# ML estimates for possibly hypothetical materials (not simulated directly)

(001) Be8LaCl3F16 surface [P2/m, monoclinic] by ML-r2SCAN meta-GGA -> surface energy per unit area 0.2 J/m^2
CrF5 [Pbcm], (010) surface, from the bulk band edges by ML-r²SCAN+U+rVV10 -> E_vac − E_VBM 9.6 eV
ScIn5Al6O18 [Pmc21] by ML-r2SCAN meta-GGA -> low-frequency dielectric constant 14
BaY2Sn2 [Pmmm] by ML-r2SCAN meta-GGA -> bulk modulus 43 GPa